crystal, space group, functional, valence spin splitting coefficient α [eV Å]
Sr₂NaIO₆, "Fm3̄m, cubic", ML-r²SCAN with spin–orbit coupling, 0.0000